Within ML-hybrid DFT (HSE06), PbSiO3 [C2/c] is found to have a predicted band gap of 4.45 eV.

Within ML-DFT (r2SCAN), Bi3Ba on top of amorphous SiO2 (remark: a learned potential made the glass; this method failed a lab check) is found to have a WF_eff of 3.18 eV.

a R-3c InF3 (0001)/R-3m Ba3P2O8 (0001) stack, fit 2 was studied in ML-r2SCAN+rVV10 with HSE06 band edges, where its valence-band offset (InF3 minus Ba3P2O8) equals -5.19 eV.

Within ML-DFT (r2SCAN), a (11-20)-oriented surface of Ca-Ni-Sn-Pd compound Ca6Ni9Sn10Pd3 [P3m1, no. 156] is found to have an electron work function of 3.89 eV.

Fluorine incorporated on the sulfur sublattice in Ag2CdSiSeS3 [Cm, no. 8] was studied in ML-hybrid DFT (HSE06) (remark: further charges may be stable), where its acceptor ionization energy (−1/0) equals 1.68 eV.

A (001)-oriented surface of Y-Mg-Pd compound YMg2Pd3 [P4/mmm, no. 123] was studied in ML-DFT (r2SCAN), where its surface energy γ equals 1.30 J/m².

Ni (111) deposited on SnO2-terminated BaSnO3 (001) was studied in ML-r2SCAN+rVV10 with HSE06 band edges, where its n-type SBH equals 0.05 eV.

amorphous (La2O3)0.942(HfO2)0.058 was studied in ML-r2SCAN with HSE06's shift (remark: a learned potential made the glass; this method failed a lab check), where its predicted Tauc-plot optical bandgap equals 4.86 eV.